Estimated by a model fitted to DFT

We ran ML-r2SCAN+rVV10 on R-3m RbLuO2(0001) on P-4m2 AlInAs2(100) [zincblende (110)] and found that its W$_{sep}$ is 0.4 J m-2.
When rhombohedral RbHoS$_2$(0001) on an orthorhombic Cs$_2$Se$_3$(110) substrate is calculated with ML-r2SCAN+rVV10, the W$_{sep}$ is 0.4 J m-2.
When monoclinic Pt$_3$Si(11$\bar{1}$) on a cubic Co$_2$MnGa(100) substrate is calculated with ML-r2SCAN+rVV10, the W$_{sep}$ is 4.3 J m-2.
We ran ML-r2SCAN+rVV10 on cubic GaN(111)B on a trigonal SrMg$_2$N$_2$(0001) substrate and found that its W$_{sep}$ is 2.8 J m-2.
When cubic GeTe(111) on a zircon-type TbAsO$_4$(100) substrate is calculated with ML-r2SCAN+rVV10, the W$_{sep}$ is 0.4 J m-2.
We ran ML-r2SCAN+rVV10 on L12 HfIr$_3$(100) on a tetragonal Ti$_5$Te$_4$(100) substrate and found that its W$_{sep}$ is 2.8 J m-2.
When ferroelectric orthorhombic ZrO$_2$(100) on an antiperovskite K$_3$AuO(100) substrate is calculated with ML-r2SCAN+rVV10, the W$_{sep}$ is 0.8 J m-2.
We ran ML-r2SCAN+rVV10 on P-3m1 Co2AlSi2(11-20) on Pm-3n V3Sn(100) and found that its W$_{sep}$ is 3.5 J m-2.
When Mo(110) on top of FeB-type HfSi(210) is calculated with ML-r2SCAN+rVV10 (remark: this method has passed no lab check, and failed one on pairs that react), the W$_{sep}$ is 4.1 J m-2.
When cubic BaNbO$_3$(110) on an orthorhombic Sb$_2$Se$_3$(100) substrate is calculated with ML-r2SCAN+rVV10 (remark: this method failed a lab check: work of separation), the W$_{sep}$ is 0.9 J m-2.
We ran ML-r2SCAN+rVV10 on I4/mmm Mn2Au(001) on I41md TaAs(101) and found that its W$_{sep}$ is 3.3 J m-2.
We ran ML-r2SCAN+rVV10 on CuPd(110) on top of SiC(110) (zinc blende type) (remark: this method failed its lab check) and found that its W$_{sep}$ is 3.3 J m-2.
We ran ML-r2SCAN+rVV10 on Ni(001) on Al-ended Ti2AlN(0001) (211 MAX structure) (remark: this method has passed no lab check, and failed one on pairs that react) and found that its W$_{sep}$ is 4.8 J m-2.
We ran ML-r2SCAN+rVV10 on Ce(001) on top of MnP-type NiGe(210) (remark: this method has passed no lab check, and failed one on pairs that react) and found that its W$_{sep}$ is 3 J m-2.
When cubic CoSi(100) on a P-AuBr(001) substrate is calculated with ML-r2SCAN+rVV10 (remark: this method failed a lab check: work of separation), the W$_{sep}$ is 0.7 J m-2.
We ran ML-r2SCAN+rVV10 on NiAl(110) on top of scheelite-type LiYF$_4$(101) (remark: this method failed a lab check: a work of adhesion's change between two substrates) and found that its W$_{sep}$ is 0.5 J m-2.
When L10 MnPt(001) on a hexagonal Ru(10$\bar{1}$0) substrate is calculated with ML-r2SCAN+rVV10, the W$_{sep}$ is 4.8 J m-2.
When trigonal SrZn$_2$As$_2$(0001) on an orthorhombic ThS$_2$(001) substrate is calculated with ML-r2SCAN+rVV10, the W$_{sep}$ is 1.1 J m-2.
We ran ML-r2SCAN+rVV10 on cubic Pd$_{16}$S$_7$(110) on a rhombohedral RbTbS$_2$(10$\bar{1}$4) substrate (remark: this method failed a lab check: work of separation) and found that its W$_{sep}$ is 1.2 J m-2.
When C15 PrMg$_2$(111) on a trigonal IrGe$_4$(0001) substrate is calculated with ML-r2SCAN+rVV10, the W$_{sep}$ is 3.2 J m-2.
When cubic GeTe(100) on a monoclinic Ag$_2$SiS$_3$(001) substrate is calculated with ML-r2SCAN+rVV10, the W$_{sep}$ is 0.4 J m-2.
We ran ML-r2SCAN+rVV10 on orthorhombic Nb$_2$B$_3$(010) on a cubic SiC$_2$N$_4$(110) substrate (remark: this method failed a lab check: work of separation) and found that its W$_{sep}$ is 1.2 J m-2.
When orthorhombic PdF$_4$(100) on a tetragonal ZnF$_2$(101) substrate is calculated with ML-r2SCAN+rVV10, the W$_{sep}$ is 1 J m-2.
When monoclinic HfTe$_3$(001) on a cubic ScPt(111) substrate is calculated with ML-r2SCAN+rVV10, the W$_{sep}$ is 1.5 J m-2.